Crystal  Space group  Case  Functional  Remark  Result
AlAs0.125P0.875/In0.6875Al0.3125As on In0.625Al0.375P(001)  -  -  ML-HSE06 with spin–orbit coupling  this method failed a lab check  conduction-band edge of In<sub>0.6875</sub>Al<sub>0.3125</sub>As above that of AlAs<sub>0.125</sub>P<sub>0.875</sub> 0.08 eV
CaVO3F  P21212  -  ML-r2SCAN meta-GGA  -  ε<sub>inf</sub> 3.70
Tl<sub>24</sub>H<sub>37</sub>VBr<sub>4</sub>O<sub>10</sub>  P-1, No. 2  -  ML-r2SCAN+rVV10  -  electron effective mass m* 1.21 m₀
V-Mn-Ga compound V<sub>3</sub>Mn<sub>4</sub>Ga  Im-3m, No. 229  (321) slab  ML-r2SCAN meta-GGA  -  WF 4.03 eV
silver vanadium selenide (Ag<sub>3</sub>VSe<sub>4</sub>)  P-43m, No. 215  -  ML-r2SCAN and r2SCAN+rVV10  -  ε<sub>inf</sub> 6.10
manganese osmium arsenide (MnOsAs)  Pnma, No. 62  (111) slab  ML-r2SCAN meta-GGA  -  WF 4.46 eV
zirconium titanium ruthenium oxide (ZrTi<sub>3</sub>Ru<sub>7</sub>O<sub>17</sub>)  Immm, No. 71  -  ML-r2SCAN meta-GGA  -  predicted band gap E<sub>g</sub> 0.00 eV
In<sub>0.875</sub>Ga<sub>0.125</sub>As<sub>0.5</sub>Sb<sub>0.5</sub>/In<sub>0.4375</sub>Al<sub>0.4375</sub>Ga<sub>0.125</sub>Sb heterojunction, coherently strained to (001)-oriented In<sub>0.4375</sub>Ga<sub>0.5625</sub>Sb  -  -  ML-HSE06 with spin–orbit coupling  this method failed a lab check  valence-band edge of In<sub>0.875</sub>Ga<sub>0.125</sub>As<sub>0.5</sub>Sb<sub>0.5</sub> above that of In<sub>0.4375</sub>Al<sub>0.4375</sub>Ga<sub>0.125</sub>Sb -0.04 eV